| Crystal | Method | Valence offset (film less substrate) [eV] |
|---|---|---|
| hexagonal MoSe2(0001) covered by cubic AlSb(100) | ML-r2SCAN+rVV10 with HSE06 band edges | 0.70 |
| Fdd2 Ag2O3(010) on Pnma GeS(001) | ML-r2SCAN+rVV10 with HSE06 band edges | -1.14 |
| cubic HfO2(111) covered by orthorhombic Al4CO4(010) | ML-r2SCAN+rVV10 with HSE06 band edges | 0.20 |
| monoclinic Ag2SiS3(001) covered by cubic BeTe(110), fit 2 | ML-r2SCAN+rVV10 with HSE06 band edges | 0.79 |
| cubic CsPbF3(100) covered by orthorhombic Cd2GeAs4(001) | ML-r2SCAN+rVV10 with HSE06 band edges | 0.43 |
| cubic SrTe(100) covered by trigonal SnS2(0001) | ML-r2SCAN+rVV10 with HSE06 band edges | -2.07 |
| orthorhombic Bi2TeO6(010) covered by orthorhombic SrCaSi(100) | ML-r2SCAN+rVV10 with HSE06 band edges | 2.33 |
| tetragonal Ca4P2O(001) covered by orthorhombic ScAlN2(100) [wurtzite (11-20)] | ML-r2SCAN+rVV10 with HSE06 band edges | -1.17 |
| rhombohedral RbLaO2(10-14) covered by orthorhombic P(010) | ML-r2SCAN+rVV10 with HSE06 band edges | 0.83 |
| monoclinic Li3TaO4(001) covered by tetragonal PbBrF(001) | ML-r2SCAN+rVV10 with HSE06 band edges | 0.26 |
| cubic Si(100) covered by trigonal BaZnO2(10-10) | ML-r2SCAN+rVV10 with HSE06 band edges | -2.45 |
| cubic Li2Te(111) covered by orthorhombic Bi2O2S(021), fit 2 | ML-r2SCAN+rVV10 with HSE06 band edges | -0.79 |